β-Al1.5Ga0.5O3/β-Al0.75Ga1.25O3 on β-Al1.25In0.25Ga0.5O3(−201) by an ML model of a dielectric-dependent hybrid + spin-orbit coupling (remark: this method failed a lab check) → ΔEc (β-Al0.75Ga1.25O3 relative to β-Al1.5Ga0.5O3) -0.64 eV
Pb0.5Sr0.5TiO3/PbHf0.5Zr0.5O3 interface grown on Sr0.5Pb0.5Hf0.5Sn0.5O3(001) by an ML model of a dielectric-dependent hybrid + spin-orbit coupling (remark: this method failed a lab check) → ΔEc (PbZr0.5Hf0.5O3 relative to Sr0.5Pb0.5TiO3) 0.76 eV
LaGa0.75Sc0.25O3/K0.5Ag0.5NbO3 on Ba0.5Ca0.5ZrO3(001) by an ML model of a dielectric-dependent hybrid + spin-orbit coupling (remark: this method failed a lab check) → ΔEc (K0.5Ag0.5NbO3 relative to LaGa0.75Sc0.25O3) -3.06 eV
SrZrO3/K0.5Ag0.5Ta0.5Nb0.5O3 interface grown on RaHfO3(001) by an ML model of a dielectric-dependent hybrid + spin-orbit coupling (remark: this method failed a lab check) → ΔEc (K0.5Ag0.5Ta0.5Nb0.5O3 relative to SrZrO3) -2.16 eV